# Values estimated by a neural network for materials that may not exist (not calculations)

## AgZnMnYSe₄ (space group I4̄2d, #122), Sn_Zn defect
ML-r2SCAN with HSE06 band edges results
remark: further charges may be stable
ε(0/+) − Ev: 1.02 eV

## CuLa₃SiS₇ (space group P6₃, #173), Cl_S defect
ML-DD-RSH-CAM results
remark: further charges may be stable
ε(0/+) − Ev: 2.95 eV

## Zn₄Cu₂Ba₉O₁₄ (space group C2/m, #12), Vac_O defect
ML-DD-RSH-CAM results
remark: further charges may be stable
ε(0/+) − Ev: 3.02 eV

## Mg3Al2Si3O12 (space group Ia-3d), Nb on Al's site
ML-DD-RSH-CAM results
remark: further charges may be stable
ε(0/+) − Ev: 5.84 eV

## TiK₂O₃ (space group Cmcm, #63), Al_Ti defect
ML-HSE results
remark: further charges may be stable
ε(0/+) − Ev: 1.08 eV

## Mo₆ZrS₈ (space group P1, #1), Mo_Zr defect
ML-DD-RSH-CAM results
remark: further charges may be stable
ε(0/+) − Ev: 0.31 eV

## TiGe₂O₆ (space group C2/c, #15), Ge_Ti defect
ML-r2SCAN with HSE06 band edges results
remark: further charges may be stable
ε(0/+) − Ev: 1.07 eV

## Cd₂BaO₃ (space group P3̄m1, #164), Oᵢ defect
ML-r2SCAN with HSE06 band edges results
remark: further charges may be stable
ε(0/+) − Ev: 0.65 eV

## GeSeS (space group I212121), Se on Ge's site
ML-HSE results
remark: further charges may be stable
ε(0/+) − Ev: 0.81 eV

## Sn₃Sr₄O₁₀ (space group I4/mmm, #139), Vac_Sn defect
ML-r2SCAN with HSE06 band edges results
remark: further charges may be stable
ε(0/+) − Ev: 1.40 eV

## Mg2PbSiP4 (space group I-4), Si vacancy
ML-r2SCAN with HSE06 band edges results
remark: further charges may be stable
ε(0/+) − Ev: 0.45 eV

## rock salt CdO, F_O defect
ML-HSE results
remark: further charges may be stable
ε(0/+) − Ev: 0.94 eV

## Ta₂Ca₄O₉ (space group P2₁/c, #14), Sc_Ta defect
ML-r2SCAN with HSE06 band edges results
remark: further charges may be stable
ε(0/+) − Ev: 1.19 eV

## CuAlGeS4 (space group I-4), Cr on Cu's site
ML-r2SCAN with HSE06 band edges results
remark: further charges may be stable
ε(0/+) − Ev: 1.46 eV

## HfS2 (space group R-3m), F on S's site
ML-r2SCAN+rVV10 with HSE06 band edges results
remark: further charges may be stable
ε(0/+) − Ev: 1.78 eV

## K2LiAlP2 (space group Ibam), P on Al's site
ML-DD-RSH-CAM results
remark: further charges may be stable
ε(0/+) − Ev: 1.35 eV